A fitted model's guesses for real and hypothetical materials (not calculations):

When hexagonal YCuTl intermetallic in P6̄2m, No. 189 is calculated with ML-r²SCAN, the predicted band-gap energy is 0.00 eV. We ran ML-r²SCAN on Mg(OH)2 in P212121 and found that its effective mass of holes is 5.4 m_e. When the cubic CsBr (100)/hexagonal MoS₂ (0001) interface is calculated with ML-r2SCAN+rVV10 (remark: this method failed a lab check), the work of separation (WoS) is 0.21 J m-2. We ran ML-r²SCAN on triclinic Ba₃Hg₂B₂O₉ in P1̄, No. 2 (T = 300 K) and found that its κ_L (isotopically pure) is 1.17 W/m-K. When the (112) face of monoclinic La₃Pd₄Al₇ intermetallic in C2/m, No. 12 is calculated with ML-r2SCAN+rVV10, the work function Φ is 3.70 eV. When amorphous arsenic-antimony-tellurium-sulfur (37 at.% As, 36 at.% Sb, 17 at.% Te and 10 at.% S) is calculated with ML-r2SCAN with HSE06's shift (remark: a learned potential made the glass; this method failed a lab check), the predicted Tauc bandgap E_g is 0.46 eV. When a-Si₂₉Al₁₀.₇O₃₂.₅N₂₇.₇ is calculated with ML-r2SCAN with HSE06's shift (remark: a learned potential made the glass; this method failed a lab check), the predicted Tauc bandgap E_g is 5.26 eV. We ran ML-HSE06 with spin–orbit coupling on In₀.₀₆₂₅Al₀.₉₃₇₅As₀.₀₆₂₅P₀.₉₃₇₅/GaAs₁₋ₓSbₓ (x = 0.0625), strained to GaAs (001) (remark: this method failed a lab check) and found that its electron barrier from In₀.₀₆₂₅Al₀.₉₃₇₅As₀.₀₆₂₅P₀.₉₃₇₅ into GaAs₀.₉₃₇₅Sb₀.₀₆₂₅ is 0.21 eV. We ran ML-r2SCAN+D3 on amorphous As39Al19Se31Te11 (remark: a learned potential made the glass) and found that its formation energy is -0.30 eV per atom. We ran ML-PBEsol on the (21̄1̄3) face of rhombohedral barium niobium carbide (Ba₆Nb₇C₁₄) in R3̄, No. 148 and found that its surface energy per unit area is 0.81 J m-2. When monoclinic C₁₄H₁₄N₂Na₂O₅ in Pc, No. 7 is calculated with ML-r2SCAN+rVV10, the E_form is -0.42 eV per atom. When monoclinic thorium bismuth oxide (ThBi₄O₈) in C2/c, No. 15 is calculated with ML-r²SCAN (remark: without LO-TO splitting), the highest-frequency Γ mode without LO–TO splitting is 629 cm⁻¹. When amorphous cobalt-boron (58 at.% Co and 42 at.% B) is calculated with ML-r²SCAN (remark: a learned potential made the glass; the modulus is about 15% above a fully relaxed glass's), the Young's modulus E is 226 GPa. When the cubic CsF (110)/trigonal SiO₂ (101̄1) interface, fit 4 is calculated with ML-r2SCAN+rVV10 with HSE06 band edges, the hole barrier from CsF into SiO₂ is 2.10 eV. When tetragonal mercury gallium aluminum sulfide (HgGaAlS₄) in I4̄, No. 82 is calculated with ML-r²SCAN, the E_form is -0.82 eV per atom. We ran an ML model of the study of adsorption in HSE06 (starting from r2SCAN's structures) on tetragonal Be₂SnSiP₄(310) surface in I4̄, No. 82 and found that its sulfur adsorption energy calculated with the HSE06 hybrid functional is -0.99 eV.